crystal	symmetry	method	product of resistivity and mean free path [×10⁻¹⁶ Ω m²]
Mo<sub>2</sub>TiScN<sub>3</sub>	Cm, #8	ML-r²SCAN	18.4
Ti3FeZn2	P4/mmm	ML-r²SCAN	19.5
Ca<sub>2</sub>GeSi<sub>2</sub>	C2/m, #12	ML-r²SCAN	37.1
Pt<sub>8</sub>Ag<sub>12</sub>Sc<sub>5</sub>Mg<sub>15</sub>	P-4, #81	ML-r²SCAN	18.8
Sr3CrSb2O9	C2/m	ML-r2SCAN+U	95
Y4Sc2Te3Se2S	P-6m2	ML-r²SCAN	38.4
W<sub>2</sub>Y<sub>2</sub>Si<sub>2</sub>C	C2/m, #12	ML-r²SCAN	35.2
Ba3Ca2Ti12In18Cu30	P2/m	ML-r²SCAN	29.7
Co<sub>5</sub>Si<sub>4</sub>	I4/mmm, #139	ML-r²SCAN	19.8
Ni<sub>8</sub>SrP<sub>4</sub>	P2<sub>1</sub>2<sub>1</sub>2, #18	ML-r²SCAN	23.6
ordered YIn<sub>1.5</sub>Ga<sub>1.5</sub>	Pmc2<sub>1</sub>, #26	ML-r²SCAN	16.5
CaV5Ga3Ir4Au3	I4/mmm	ML-r²SCAN	26.2
IrPdSb4	Pmn21	ML-r²SCAN	24.8
Au<sub>2</sub>Sc<sub>7</sub>La<sub>3</sub>	R-3m, #166	ML-r²SCAN	26.8
Nb<sub>2</sub>NiMgN<sub>4</sub>	Cmcm, #63	ML-r²SCAN	39.4
Dy2Fe3Sn5	Ibam	ML-r²SCAN	38.5
Zn<sub>3</sub>TiZr<sub>5</sub>	P6<sub>3</sub>/mcm, #193	ML-r²SCAN	25.3
Sn<sub>2</sub>Mn<sub>3</sub>CuS<sub>8</sub>	Imm2, #44	ML-r²SCAN	87
Mn<sub>2</sub>Zr<sub>4</sub>C<sub>3</sub>P<sub>3</sub>	C2/c, #15	ML-r²SCAN	40.1
SnCa<sub>2</sub>As	Cmcm, #63	ML-r²SCAN	34.4
Pt<sub>7</sub>Ir<sub>9</sub>Al<sub>6</sub>Zr<sub>6</sub>Tm<sub>3</sub>Ba<sub>3</sub>	P4/nmm, #129	ML-r²SCAN	29.0
ULa<sub>5</sub>S<sub>6</sub>	C2/m, #12	ML-r²SCAN	21.8
TiCo3B2	P6/mmm	ML-r²SCAN	11.3
ZnGaSi<sub>2</sub>PdRh	P4mm, #99	ML-r²SCAN	14.3
Au<sub>4</sub>MoTa	F-43m, #216	ML-r²SCAN	16.5
PdFeO<sub>4</sub>	P2/m, #10	ML-r2SCAN+rVV10	35.3
RhTiRe	Pnma, #62	ML-r²SCAN	13.9
WGe<sub>3</sub>	P6<sub>2</sub>22, #180	ML-r²SCAN	53.1
ScZn<sub>2</sub>Si<sub>3</sub>Au<sub>3</sub>	P-62m, #189	ML-r²SCAN	22.6
Au<sub>2</sub>FeTa	P4/mmm, #123	ML-r²SCAN	14.3
Zn<sub>4</sub>MnSc<sub>5</sub>	P4/mmm, #123	ML-r²SCAN	13.1
MgPd<sub>6</sub>Y<sub>12</sub>	Im-3, #204	ML-r²SCAN	36.2